Rough figures, taken from calculations and perturbed at random

- silicon, Bi substituting for Si immediately neighbouring Bi on the Si sublattice: approximate HSE06 pair binding energy at total charge 0 0.52 eV
- BN (F-43m), nearest-neighbour pair of C substituting for N and Mg at a site normally held by B: approximate HSE06 binding energy in the neutral charge state 1.55 eV
- wurtzite GaN, complex of As on the N sublattice and a single Ca atom replacing Ga at nearest-neighbour separation: approximate HSE06 (remark: As_N–Ca_Ga can rearrange into a lower defect) energy released by the reaction As_N(0) + Ca_Ga(0) → As_N–Ca_Ga(0) 0.33 eV
- β-Ga2O3 (C2/m), Hf on the Ga site paired with interstitial O: approximate HSE06 binding energy (positive if they attract) (Hf_Ga(+1) + O_i(-2) → Hf_Ga–O_i(-1)) 2.03 eV
- zinc-blende GaAs, first-neighbour pair formed by a single Si atom replacing Ga and the Sn-on-Ga substitution: approximate HSE06 binding energy for E_F pinned at the conduction band's bottom -0.04 eV
- rhombohedral LaAlO3 (R-3c), vacancy on the La sublattice and the Ca-on-La substitution on neighbouring sites: approximate HSE06 (remark: the host may rearrange around Ca_La–v_La(0)) pair binding energy at total charge 0 1.04 eV
- zircon, ZrSiO4, vacancy of O next to interstitial H: approximate HSE06 binding energy (positive if they attract) (v_O(-1) + H_i(-1) → v_O–H_i(-2)) 1.07 eV
- polar orthorhombic HfO2, interstitial H paired with a vacant O site at nearest-neighbour distance: approximate HSE06 defect-pair binding energy for v_O(+2) + H_i(+1) → v_O–H_i(+3) -0.25 eV
- 4H-SiC, aluminum substituting for silicon paired with chlorine on the carbon site: approximate HSE06 binding energy when E_F lies at the conduction band's bottom 0.84 eV
- bulk 2H-WS2, complex of Ta in place of one W atom and a W vacancy: approximate HSE06 pair binding energy (Ta_W(-1) + v_W(0) → Ta_W–v_W(-1)) 0.03 eV
- rutile TiO2, substitutional magnesium on the titanium sublattice beside substitutional gallium on the titanium sublattice: approximate HSE06 (remark: sensitive to the host's soft mode) association energy for Ga_Ti(-1) + Mg_Ti(-2) → Ga_Ti–Mg_Ti(-3) 0.02 eV
- tetragonal GeO2, substitutional Al on the Ge site immediately neighbouring Sb substituting for Ge: approximate HSE06 complex binding energy, Al_Ge(-1) + Sb_Ge(+1) → Al_Ge–Sb_Ge(0) 0.49 eV